## Nb5Si3 (100) (I4/mcm) covered by ZnTe (100) (F-43m)
ML-r2SCAN+rVV10 results
remark: this method failed a lab check
ideal work of separation: 2.34 J m-2

## Pm-3m BaZrO3(110) on Fm-3m NdN(100)
ML-r2SCAN+rVV10 results
remark: this method failed a lab check
ideal work of separation: 0.97 J m-2

## BaWO4 (001) (I41/a) covered by ZnF2 (101) (P42/mnm)
ML-r2SCAN+rVV10 results
remark: this method failed a lab check
ideal work of separation: 0.97 J m-2

## Hf5Te4 (110) (I4/m) covered by Ti3AlC2 (0001) (P63/mmc)
ML-r2SCAN+rVV10 results
remark: this method failed a lab check
ideal work of separation: 2.40 J m-2

## La2O2S (0001) (P-3m1) covered by Si2N2O (010) (Cmc21)
ML-r2SCAN+rVV10 results
remark: this method failed a lab check
ideal work of separation: 2.34 J m-2

## SnO2 (110) (P42/mnm) covered by MgCl2 (0001) (P-3m1)
ML-r2SCAN+rVV10 results
remark: this method failed a lab check
ideal work of separation: 0.24 J m-2

## P63/mmc AuSn(0001) on P-3m1 MgO2H2(0001)
ML-r2SCAN+rVV10 results
remark: this method failed a lab check
ideal work of separation: 0.35 J m-2

## Fd-3m HfW2(110) on I41md TaP(103)
ML-r2SCAN+rVV10 results
remark: this method failed a lab check
ideal work of separation: 4.33 J m-2

## Ti2O3 (0001) (R-3c) covered by W (110) (Im-3m)
ML-r2SCAN+rVV10 results
remark: this method failed a lab check
ideal work of separation: 2.77 J m-2

## Bi4Si3O12 (100) (I-43d) covered by TaC (100) (Fm-3m)
ML-r2SCAN+rVV10 results
remark: this method failed a lab check
ideal work of separation: 1.09 J m-2

## LaTaO4 (001) (P21/c) covered by CuTe (001) (Pmmn)
ML-r2SCAN+rVV10 results
remark: this method failed a lab check
ideal work of separation: 0.34 J m-2

## WSe2 (0001) (P63/mmc) covered by NdCd (100) (Pm-3m)
ML-r2SCAN+rVV10 results
remark: this method failed a lab check
ideal work of separation: 1.22 J m-2

## TaNi3 (010) (Pmmn) covered by LiC (011) (Immm)
ML-r2SCAN+rVV10 results
remark: this method failed a lab check
ideal work of separation: 2.58 J m-2

## ZnS (110) (F-43m) covered by CdS (10-10) (P63mc)
ML-r2SCAN+rVV10 results
remark: this method failed a lab check
ideal work of separation: 0.43 J m-2

## ZnAl2S4 (110) (Fd-3m) covered by Ta3N5 (001) (Cmcm), coincidence cell 2
ML-r2SCAN+rVV10 results
remark: this method failed a lab check
ideal work of separation: 0.86 J m-2

## InS (100) (Pnnm) covered by Mo3B2 (100) (P4/mbm), coincidence cell 3
ML-r2SCAN+rVV10 results
remark: this method failed a lab check
ideal work of separation: 2.51 J m-2

## AlN (10-10) (P63mc) covered by SrZnF4 (001) (I41/a)
ML-r2SCAN+rVV10 results
remark: this method failed a lab check
ideal work of separation: 2.29 J m-2

## Pbcm CaNb2O4(100) on Pnma SnS(100)
ML-r2SCAN+rVV10 results
remark: this method failed a lab check
ideal work of separation: 0.84 J m-2

## BaTe (100) (Fm-3m) covered by WC (10-10) (P-6m2)
ML-r2SCAN+rVV10 results
remark: this method failed a lab check
ideal work of separation: 0.92 J m-2

## WS2 (0001) (P63/mmc) covered by Li2O (111) (Fm-3m)
ML-r2SCAN+rVV10 results
remark: this method failed a lab check
ideal work of separation: 0.34 J m-2

## CuMnAs (001) (P4/nmm) covered by TmIn3 (110) (Pm-3m)
ML-r2SCAN+rVV10 results
remark: this method failed a lab check
ideal work of separation: 2.52 J m-2

## Co2FeAl (110) (Fm-3m) covered by LaCd (111) (Pm-3m)
ML-r2SCAN+rVV10 results
remark: this method failed a lab check
ideal work of separation: 2.59 J m-2

## Pnnm OsP2(010) on R-3m BaTiF6(10-10)
ML-r2SCAN+rVV10 results
remark: this method failed a lab check
ideal work of separation: 0.26 J m-2

## Pm-3n Nb3Pt(100) on R-3m BaNiF6(10-10)
ML-r2SCAN+rVV10 results
remark: this method failed a lab check
ideal work of separation: 4.13 J m-2

## P-3m1 BaMg2As2(0001) on P63/mmc PtSn(10-11)
ML-r2SCAN+rVV10 results
remark: this method failed a lab check
ideal work of separation: 1.87 J m-2

## GaN (100) (F-43m) covered by MgPd (111) (Pm-3m)
ML-r2SCAN+rVV10 results
remark: this method failed a lab check
ideal work of separation: 3.46 J m-2

## BP (100) (F-43m) covered by Ba3P4 (110) (Fdd2)
ML-r2SCAN+rVV10 results
remark: this method failed a lab check
ideal work of separation: 1.45 J m-2

## GeSe (100) (Pnma) covered by Ba3Nb2O8 (0001) (R-3m)
ML-r2SCAN+rVV10 results
remark: this method failed a lab check
ideal work of separation: 0.36 J m-2

## R-3m PdCoO2(0001) on F-43m AlP(110)
ML-r2SCAN+rVV10 results
remark: this method failed a lab check
ideal work of separation: 3.62 J m-2

## AlP (110) (F-43m) covered by BaH2 (100) (Pnma)
ML-r2SCAN+rVV10 results
remark: this method failed a lab check
ideal work of separation: 1.47 J m-2

## Cmcm AgCuS(010) on F-43m AlP(100)
ML-r2SCAN+rVV10 results
remark: this method failed a lab check
ideal work of separation: 1.58 J m-2

## Pa-3 RuTe2(100) on P6/mmm ZrB2(10-11)
ML-r2SCAN+rVV10 results
remark: this method failed a lab check
ideal work of separation: 1.97 J m-2